ML-r2SCAN predicts that melt-quenched amorphous Fe₆₁B₂₆Co₁₃ (remark: a learned potential made the glass) has a density ρ of 7.40 g/cm^3.
ML-r2SCAN+rVV10 gives amorphous Zr55P37Fe8 oxide (remark: a learned potential made the glass) a density ρ of 4.17 g/cm^3.
ML-r2SCAN+rVV10 predicts that glassy Se₇₇Ge₁₇S₆ (remark: a learned potential made the glass) has a density ρ of 4.06 g/cm^3.
ML-r2SCAN+rVV10 gives glassy Te₀.₅₉Ti₀.₃₁Zr₀.₁O₂ (remark: a learned potential made the glass) a density ρ of 5.04 g/cm^3.
ML-r2SCAN+rVV10 predicts that amorphous Si39S43Te18 (remark: a learned potential made the glass) has a density ρ of 2.62 g/cm^3.
ML-r2SCAN+rVV10 gives glassy Al₂O₃-GeO₂-BaO (31.6 mol% BaO and 26.6 mol% Al₂O₃, balance GeO₂) (remark: a learned potential made the glass) a density ρ of 4.10 g/cm^3.
ML-r2SCAN+rVV10 gives glassy Ta₂O₅/In₂O₃-doped SiO₂ (6 mol% Ta₂O₅ and 3.3 mol% In₂O₃) (remark: a learned potential made the glass) a density ρ of 3.02 g/cm^3.
ML-r2SCAN+rVV10 gives amorphous Si46B44Al10 oxynitride with 16% N (remark: a learned potential made the glass) a density ρ of 2.18 g/cm^3.
ML-r2SCAN+rVV10 predicts that glassy In₀.₇₂Zn₀.₁₅Ga₀.₁₃O₁.₄₂₅ (remark: a learned potential made the glass) has a density ρ of 6.56 g/cm^3.
ML-r2SCAN gives amorphous Co75Hf19Sc6 (remark: a learned potential made the glass) a density ρ of 10.10 g/cm^3.
ML-r2SCAN+rVV10 predicts that amorphous Hf51Al49 oxynitride with 55% N (remark: a learned potential made the glass) has a density ρ of 7.21 g/cm^3.
ML-r2SCAN+rVV10 gives amorphous Si77Al18P5 oxide (remark: a learned potential made the glass) a density ρ of 2.29 g/cm^3.
ML-r2SCAN predicts that melt-quenched amorphous Co₅₄B₂₆Ti₂₀ (remark: a learned potential made the glass) has a density ρ of 7.17 g/cm^3.
ML-r2SCAN+rVV10 predicts that glassy HfO₂-ZrO₂-Ta₂O₅-TiO₂ (33.9 mol% ZrO₂, 17 mol% Ta₂O₅ and 10.5 mol% TiO₂, balance HfO₂) (remark: a learned potential made the glass) has a density ρ of 7.42 g/cm^3.
ML-r2SCAN+rVV10 gives glassy Sb₃₂Se₃₁Ge₂₃Sn₁₄ (remark: a learned potential made the glass) a density ρ of 5.58 g/cm^3.
ML-r2SCAN+rVV10 gives amorphous Ge41Hf29Al23Ni7 oxide (remark: a learned potential made the glass) a density ρ of 5.73 g/cm^3.